Ba4P2O9 in P63/m / ML-DFT-r2SCAN / high-frequency dielectric constant 3.04
BaTi3Ni5O12 in C2 / ML-DFT-HSE06 / high-frequency dielectric constant 4.61